Estimated by a model fitted to DFT

{"compound": "orthorhombic TiSi(210)/rhombohedral GaF3(01-12)", "method": "ML-predicted r²SCAN+rVV10", "remark": "this method failed a lab check: work of separation", "work of separation per unit area [J m-2]": 1.13}
{"compound": "Cr(110) coating on Si-terminated W5Si3(110)", "method": "ML-predicted r²SCAN+rVV10", "remark": "this method has passed no lab check, and failed one on pairs that react", "interface separation energy [J m-2]": 3.62}
{"compound": "Pnma SrRuO3(010) on Im-3m Mo(100)", "method": "ML-predicted r²SCAN+rVV10", "work of separation per unit area [J m-2]": 4.6}
{"compound": "cubic YMg(111)/cubic C(111)", "method": "ML-predicted r²SCAN+rVV10", "remark": "this method failed a lab check: work of separation", "work of separation per unit area [J m-2]": 4.42}
{"compound": "ZrSi2-type HfGe2(021)/cubic CuBr(110)", "method": "ML-predicted r²SCAN+rVV10", "remark": "this method failed a lab check: work of separation", "work of separation per unit area [J m-2]": 0.73}
{"compound": "P4/nmm ZrS(001) on P63/mmc Sc2O2S(0001)", "method": "ML-predicted r²SCAN+rVV10", "remark": "this method failed a lab check: work of separation", "work of separation per unit area [J m-2]": 0.5}
{"compound": "tetragonal Ta4N5(100)/hexagonal Tc(10-10)", "method": "ML-predicted r²SCAN+rVV10", "work of separation per unit area [J m-2]": 3.52}
{"compound": "P4/mmm NbIr(101) on I41/amd HfSiO4(110)", "method": "ML-predicted r²SCAN+rVV10", "remark": "this method failed a lab check: work of separation", "work of separation per unit area [J m-2]": 1.74}
{"compound": "C2/m CuAl(11-2) on I4/mcm Zr2Ni(101)", "method": "ML-predicted r²SCAN+rVV10", "work of separation per unit area [J m-2]": 3.5}
{"compound": "Pm-3m LuMg(100) on I4/mcm Ir3Si(001)", "method": "ML-predicted r²SCAN+rVV10", "work of separation per unit area [J m-2]": 5.12}
{"compound": "P6/mmm YSi2(10-11) on Pm-3m ZrIr3(111)", "method": "ML-predicted r²SCAN+rVV10", "work of separation per unit area [J m-2]": 3.73}
{"compound": "cubic SrMg(110)/tetragonal MgSiAs2(100)", "method": "ML-predicted r²SCAN+rVV10", "remark": "this method failed a lab check: work of separation", "work of separation per unit area [J m-2]": 1.85}
{"compound": "tetragonal CuBSe2(101)/monoclinic HfSe3(001)", "method": "ML-predicted r²SCAN+rVV10", "work of separation per unit area [J m-2]": 0.42}
{"compound": "orthorhombic Ag3Sn(001)/monoclinic Ni5Ge3(100)", "method": "ML-predicted r²SCAN+rVV10", "work of separation per unit area [J m-2]": 2.34}
{"compound": "hexagonal Sr(10-10)/anti-ThCr2Si2-type La2BiO2(101)", "method": "ML-predicted r²SCAN+rVV10", "work of separation per unit area [J m-2]": 1.73}
{"compound": "I4/mcm CuAl2(110) on P21 AsS2(100)", "method": "ML-predicted r²SCAN+rVV10", "remark": "this method failed a lab check: work of separation", "work of separation per unit area [J m-2]": 1.28}